Compound	Symmetry	Theory	Least unscreened plasma energy over polarisations [eV]
Ga4TaRh5	P4/mmm	ML-DFT-r2SCAN	4.45
BaIrZn6	P4/mmm	ML-DFT-r2SCAN	3.59
Ce2IrMg8	P4/mmm	ML-DFT-r2SCAN	2.07
Mg2Zr4ZnNi3Ag	P4/mmm	ML-DFT-r2SCAN	2.37
Y4AuAsSe2	P2/m	ML-DFT-r2SCAN	2.48
MnCoIr4Si2	P4/mmm	ML-DFT-r2SCAN	4.34
Pd2MgSr2	Pmna	ML-DFT-r2SCAN	3.10
BaSrLa2Rh	P4/mmm	ML-DFT-r2SCAN	2.31
LaMg3Ag2	C2/m	ML-DFT-r2SCAN	3.11
YRu	C2/m	ML-DFT-r2SCAN	2.39
Sr2Pd6GeZn	C2/m	ML-DFT-r2SCAN	3.09
Sc2MgNb	Cmmm	ML-DFT-r2SCAN	3.00
Hf5GaSb3	P63/mcm	ML-DFT-r2SCAN	2.33
ordered Ba1.5Sr1.5ScRh4	P-1	ML-DFT-r2SCAN	1.79
LaIr2P	Cmcm	ML-DFT-r2SCAN	2.57
Cu6Zn6In	Immm	ML-DFT-r2SCAN	5.45